Machine-learning estimates, not calculations

When an orthorhombic FeAl6 (111)/rhombohedral Ba3Nb2O8 (01-12) junction is calculated with surrogate r²SCAN+rVV10 (remark: this method failed a lab check: work of separation), the work of interfacial separation is 0.98 J/m2. We ran surrogate r²SCAN+rVV10 on a cubic BaZrO3 (110)/cubic ZnRh2O4 (110) junction and found that its work of interfacial separation is 2.99 J/m2. When Pm-3n Nb3Sn(100) on Fm-3m BaSe(100) is calculated with surrogate r²SCAN+rVV10 (remark: this method failed a lab check: work of separation), the work of interfacial separation is 1.02 J/m2. When a cubic Co (100)/cubic LuS (100) junction is calculated with surrogate r²SCAN+rVV10, the work of interfacial separation is 2.15 J/m2. We ran surrogate r²SCAN+rVV10 on a tetragonal TiAl (001)/tetragonal Sr3Ti2O7 (001) junction (remark: this method failed a lab check: work of separation) and found that its work of interfacial separation is 1.88 J/m2. We ran surrogate r²SCAN+rVV10 on an orthorhombic WP2 (010)/cubic HfRu (110) junction and found that its work of interfacial separation is 2.91 J/m2. We ran surrogate r²SCAN+rVV10 on an orthorhombic FeP2 (001)/rhombohedral CaPtF6 (01-12) junction and found that its work of interfacial separation is 1.15 J/m2. When CuZn (110)/CaWO4 (001) is calculated with surrogate r²SCAN+rVV10 (remark: this method failed a lab check: a work of adhesion's change between two substrates), the work of separation (WoS) is 0.44 J/m2. We ran surrogate r²SCAN+rVV10 on a hexagonal Mg (10-10)/tetragonal CaHBr (001) junction (remark: this method failed a lab check: work of separation) and found that its work of interfacial separation is 0.15 J/m2. When Cmcm CaSO4(100) on Fm-3m Mg2Si(110) is calculated with surrogate r²SCAN+rVV10, the work of interfacial separation is 0.73 J/m2. When a tetragonal Hf2Si (101)/cubic PaAs (100) junction is calculated with surrogate r²SCAN+rVV10, the work of interfacial separation is 2.52 J/m2. When Ag(111) on Y2SiO5(−111) (X2 oxyorthosilicate structure) is calculated with surrogate r²SCAN+rVV10 (remark: this method failed a lab check: a work of adhesion's change between two substrates), the work of separation (WoS) is 0.8 J/m2. When a cubic NdPt2 (111)/trigonal PbSb2O6 (11-20) junction is calculated with surrogate r²SCAN+rVV10 (remark: this method failed a lab check: work of separation), the work of interfacial separation is 3.43 J/m2. We ran surrogate r²SCAN+rVV10 on a hexagonal Hf5Si3 (0001)/hexagonal ZrTe (11-20) junction and found that its work of interfacial separation is 2.82 J/m2. When Im-3m W(111) on F-43m BeTe(100) is calculated with surrogate r²SCAN+rVV10 (remark: this method failed a lab check: work of separation), the work of interfacial separation is 2.77 J/m2. We ran surrogate r²SCAN+rVV10 on Pm-3m PdCu3(100) on P63/mcm Zr5Si3(10-10) and found that its work of interfacial separation is 3.93 J/m2. When a tetragonal V3B2 (100)/cubic Nb (110) junction is calculated with surrogate r²SCAN+rVV10, the work of interfacial separation is 5.34 J/m2. When I4/mcm CoSn2(101) on Pnnm CaCl2(010) is calculated with surrogate r²SCAN+rVV10 (remark: this method failed a lab check: work of separation), the work of interfacial separation is 0.27 J/m2. We ran surrogate r²SCAN+rVV10 on a tetragonal BaMoO4 (112)/cubic Si (100) junction and found that its work of interfacial separation is 1 J/m2. We ran surrogate r²SCAN+rVV10 on an orthorhombic TaB (111)/hexagonal Sr (0001) junction and found that its work of interfacial separation is 2.07 J/m2. When an orthorhombic Ag2BaSnS4 (010)/rhombohedral RbHoS2 (0001) junction is calculated with surrogate r²SCAN+rVV10, the work of interfacial separation is 0.27 J/m2. We ran surrogate r²SCAN+rVV10 on Pnma Ca2Sn(100) on I41/amd YVO4(110) and found that its work of interfacial separation is 0.96 J/m2. When a cubic SrTiO3 (110)/orthorhombic PtO2 (100) junction is calculated with surrogate r²SCAN+rVV10, the work of interfacial separation is 2.11 J/m2. When a tetragonal Ti2N (110)/trigonal Ta2C (0001) junction is calculated with surrogate r²SCAN+rVV10, the work of interfacial separation is 4.08 J/m2. We ran surrogate r²SCAN+rVV10 on P6/mmm YSi2(10-11) on Cmcm Pd3Te2(021) and found that its work of interfacial separation is 2.02 J/m2. We ran surrogate r²SCAN+rVV10 on a cubic Li2Te (110)/cubic KZnF3 (110) junction and found that its work of interfacial separation is 0.77 J/m2. We ran surrogate r²SCAN+rVV10 on a tetragonal In (110)/cubic ThNiSn (110) junction (remark: this method failed a lab check: work of separation) and found that its work of interfacial separation is 1.71 J/m2. We ran surrogate r²SCAN+rVV10 on a hexagonal MoSe2 (0001)/tetragonal La2Pd2O5 (100) junction and found that its work of interfacial separation is 0.46 J/m2. We ran surrogate r²SCAN+rVV10 on an orthorhombic TiGe2 (111)/orthorhombic Si2N2O (110) junction (remark: this method failed a lab check: work of separation) and found that its work of interfacial separation is 1.42 J/m2. When a rhombohedral CaSnO3 (01-12)/rhombohedral B6As (01-12) junction is calculated with surrogate r²SCAN+rVV10, the work of interfacial separation is 3.03 J/m2. When Im-3m Cr(110) on P63/mmc Mg(0001) is calculated with surrogate r²SCAN+rVV10, the work of interfacial separation is 2.6 J/m2. We ran surrogate r²SCAN+rVV10 on a hexagonal LaZn5 (0001)/cubic ZrRh3 (111) junction and found that its work of interfacial separation is 3.91 J/m2.